All values below are estimates from a machine-learned model of what the named method would give, not calculations or measurements. Some random noise has been added.

Note that the ML-r²SCAN best-site segregation energy (interface minus semiconductor interior) for the a-Sc2O3/Si3Ge(001) heterointerface hosting an extra Ta atom between lattice sites (remark: an idealized interface; a learned potential made the glass) is -2.30 eV.
When S occupying one Si site at the interface between ScNi2Ga and Si(001) (remark: an idealized interface) is treated with ML-r²SCAN, the segregation energy is about -2.7 eV.
The entry for substitutional B on the Si site at the boundary between SiGe(001) and a film of V3B2 (remark: an idealized interface) records the ML-r²SCAN energy of segregation (dopant at the optimal interface site minus dopant in the semiconductor) as -1.9 eV.
Applied to a substitutional Sn atom where Sr (fcc) meets Si(111) (remark: an idealized interface), ML-r²SCAN gives the best-site segregation energy (interface minus semiconductor interior) as -1.26 eV.
As for interstitial N at the interface between a-Al2O3 and Si3Ge(001) (remark: an idealized interface; a learned potential made the glass), the segregation energy per dopant atom with ML-r²SCAN comes out at -2.7 eV.
Based on ML-r²SCAN, the interface segregation energy (referenced to the dopant inside the semiconductor, negative if the best interface site attracts it) for the S-on-Si substitution at the boundary between Si(001) and a film of a-Ta0.6Si0.4O2.3 (remark: an idealized interface; a learned potential made the glass) is estimated at -1.1 eV.
ML-r²SCAN segregation energy (best interface site versus semiconductor bulk, negative values favour pile-up) for Si at a site normally held by Ge in the interfacial region of FeGe/Ge(110) (remark: an idealized interface): about -0.4 eV.
If you need the segregation energy per dopant atom for the ScIr/Si(111) heterointerface hosting interstitial N (remark: an idealized interface), ML-r²SCAN gives -2.63 eV.
In the case of P at a site normally held by Si at the Si(111) face beneath a layer of AgZn (relaxed from COD 9008800) (remark: an idealized interface), the interfacial segregation energy from ML-r²SCAN is about -1.0 eV.
